Machine-learning estimates, not calculations

| formula | symmetry | system | method | result |
|---|---|---|---|---|
| antiferrodistortive SrTiO3 | - | nearest-neighbor pair of a silicon atom occupying an oxygen site and sodium in place of one strontium atom | ML-predicted HSE06 | binding energy associated with Na_Sr(-1) + Si_O(+4) → Na_Sr–Si_O(+3) 0.68 eV |
| cubic Y2O3 | Ia-3 | B_Y substitutional defect and the Sc-on-Y substitution side by side | ML-estimated HSE06 | pair binding energy at total charge -1 0.23 eV |
| monoclinic Ga2O3 | - | nearest-neighbour pair of an extra Fe atom between lattice sites and substitutional Se on the O site | ML-HSE06 | binding energy at E_F = mid-gap 0.11 eV |
| 4H-SiC | - | nearest-neighbor pair of N in place of one C atom and Ag substituting for Si | ML-HSE06 | binding energy (positive if they attract) (Ag_Si(-2) + N_C(+1) → Ag_Si–N_C(-1)) 2.08 eV |
| α-quartz SiO2 | - | Hf at a Si site next to interstitial Be | ML-HSE06 | binding energy, neutral complex from neutral partners 0.61 eV |
| zinc-blende AlAs | - | tungsten at an aluminum site paired with interstitial oxygen | ML-estimated HSE06 | pair binding energy at total charge 0 0.31 eV |
| θ-Al2O3 | C2/m | Te_O substitutional defect and P on the O sublattice on neighbouring sites | ML-HSE06 | reaction energy gain for P_O(+1) + Te_O(0) → P_O–Te_O(+1) 1.63 eV |
| hafnon, HfSiO4 | - | first-neighbour pair formed by Cu at an interstitial site and Mn on the Hf sublattice | ML-predicted HSE06 | binding energy associated with Mn_Hf(0) + Cu_i(+1) → Mn_Hf–Cu_i(+1) 1.45 eV |
| wurtzite AlN | - | I_N-Na_Al complex | ML-estimated HSE06 | binding energy (positive if they attract) (I_N(+2) + Na_Al(0) → I_N–Na_Al(+2)) 1.7 eV |
| Hf0.5Zr0.5O2 in hafnia's polar orthorhombic form, with Hf and Zr in alternate (001) planes | - | substitutional N on the O sublattice paired with an extra, interstitial Fe atom | ML-HSE06 | binding energy of the pair in charge state +2 1.48 eV |
| wurtzite BeO | - | C_O-H_i pair | ML-predicted HSE06 | complex binding energy for total charge -1 5.06 eV |
| wurtzite GaN | - | lanthanum atom occupying a gallium site next to zirconium substituting for gallium | estimated HSE06 | binding energy with pair and constituents neutral 0.11 eV |
| CuAu-type InGaAs2 | - | phosphorus on the gallium site next to tellurium at an arsenic site, an ordered alloy | ML-estimated HSE06 | binding energy at E_F = the valence band's top -0.57 eV |
| monoclinic HfO2 | P21/c | La_Hf substitutional defect in the first coordination shell of the Hf vacancy | ML-estimated HSE06 | complex binding energy with E_F at the host's own trapped hole's level 0.36 eV |
| alpha-quartz GeO2 | P3121 | F on O's site next to interstitial Li | ML-HSE06 | binding energy for F_O(+1) + Li_i(+1) → F_O–Li_i(+2) -0.62 eV |
| monoclinic ZrO2 | P21/c | S substituting for O paired with a single Ti atom replacing Zr at nearest-neighbour distance | estimated HSE06 | energy released by the reaction S_O(0) + Ti_Zr(-1) → S_O–Ti_Zr(-1) 0.59 eV |
| cuprite (Cu2O) | - | C on the O sublattice next to O substituting for Cu | estimated HSE06 | energy released by the reaction C_O(0) + O_Cu(+1) → C_O–O_Cu(+1) 2.16 eV |
| cubic BN | - | nearest-neighbor pair of magnesium at a boron site and a hafnium atom occupying a boron site | ML-predicted HSE06 | E_B (neutral) 5.3 eV |
| 2H-MoS2 | P63/mmc | nearest-neighbour pair of As occupying one S site and a single Cl atom replacing S | ML-predicted HSE06 | binding energy of the pair in charge state 0 0.5 eV |
| α-Ge | - | Zr substituting for Ge beside N at a Ge site | ML-estimated HSE06 | binding energy of the complex formed via N_Ge(0) + Zr_Ge(0) → N_Ge–Zr_Ge(0) 1.16 eV |
| wurtzite ZnO | P63mc | O on the Zn sublattice and interstitial K on neighbouring sites | ML-estimated HSE06 | equilibrium binding energy at mid-gap 1.05 eV |
| InGaZnO4 | P2/m | Lu on Zn's site next to Mg on In's site, an ordered alloy | ML-HSE06 | binding energy (positive if they attract) (Fermi level at the valence band's top) 0.01 eV |
| zinc-blende GaAs | - | nearest-neighbor pair of F in place of one As atom and C on the As site | ML-HSE06 | stabilization energy of the pair in C_As(-1) + F_As(0) → C_As–F_As(-1) 0.22 eV |
| diamond cubic Si | Fd-3m | complex of Mn substituting for Si and a Se_Si substitution | ML-predicted HSE06 | binding energy of the complex formed via Mn_Si(0) + Se_Si(+2) → Mn_Si–Se_Si(+2) 0.92 eV |